Properties predicted by machine learning for possibly hypothetical materials:

- Ca3Co3N5 [P-1, #2]: ML-DFT-r2SCAN compression modulus 111 GPa
- TiVO4(NO3) [P21/c, #14]: ML-r2SCAN+rVV10 compression modulus 36 GPa
- Ba2Li6Sm6Zn3Ge10 [Cmcm, #63]: ML-DFT-r2SCAN compression modulus 59 GPa
- Sb2SiS6 [P-1, #2]: ML-DFT-r2SCAN compression modulus 13 GPa
- Li2AgAsS4 [I-42m]: ML-DFT-r2SCAN compression modulus 40 GPa
- Al2In10Ga3N15 [P-4, #81]: ML-DFT-r2SCAN compression modulus 157 GPa
- Pd4O3Ga [I4/mmm, #139]: ML-DFT-r2SCAN compression modulus 169 GPa
- SrCa2ZnS4 [Cmmm, #65]: ML-DFT-r2SCAN compression modulus 58 GPa
- AsTe5 [Cmmm, #65]: ML-r2SCAN+rVV10 compression modulus 49 GPa
- AlCo6Mo2Ru2 [Pnnm, #58]: ML-DFT-r2SCAN compression modulus 216 GPa
- CaLa3Y3ZrAl16 [R3m, #160]: ML-DFT-r2SCAN compression modulus 79 GPa
- K2MnIr2OsF16 [P21/m, #11]: ML-r2SCAN+U compression modulus 31 GPa
- Sr3InO [P63/mmc]: ML-r2SCAN+rVV10 compression modulus 36 GPa
- P5Pd2Al2As [R-3m, #166]: ML-DFT-r2SCAN compression modulus 106 GPa
- C5H10N7NaO2 [P212121, #19]: ML-r2SCAN+rVV10 compression modulus 19 GPa
- aluminium oxyfluoride [Pmmn, #59]: ML-r2SCAN+rVV10 compression modulus 109 GPa
- Li2UO3 [Cmmm, #65]: ML-r2SCAN+U compression modulus 104 GPa
- LaTi4Se8 [C2/m, #12]: ML-DFT-r2SCAN compression modulus 45 GPa
- RaSn3O4 [P-62c, #190]: ML-DFT-r2SCAN compression modulus 35 GPa
- CoAl3O6 [P21/m, #11]: ML-DFT-r2SCAN compression modulus 218 GPa
- YTh3P2O3N [P3m1, #156]: ML-DFT-r2SCAN compression modulus 137 GPa
- LaBi7In8O24 [P-3m1, #164]: ML-DFT-r2SCAN compression modulus 122 GPa
- RhSn4 [Ccce]: ML-r2SCAN+rVV10 compression modulus 81 GPa
- YRhB4 [Pbam, #55]: ML-DFT-r2SCAN compression modulus 220 GPa
- Ta8C5 [P63mc, #186]: ML-DFT-r2SCAN compression modulus 275 GPa
- BaSc2Fe9 [C2/m, #12]: ML-DFT-r2SCAN compression modulus 86 GPa
- Ca5LaWO5NF6 [P1, #1]: ML-r2SCAN+rVV10 compression modulus 101 GPa
- MgNi6Ga6 [Immm, #71]: ML-DFT-r2SCAN compression modulus 148 GPa
- La3WO6Br3 [P63/m, #176]: ML-DFT-r2SCAN compression modulus 83 GPa
- Al5Ge2As3Se5 [I4mm]: ML-r2SCAN+rVV10 compression modulus 44 GPa
- CaRuAgAs2 [I-4m2, #119]: ML-DFT-r2SCAN compression modulus 84 GPa
- CuIn31Sb32 [P-43m, #215]: ML-r2SCAN+rVV10 compression modulus 46 GPa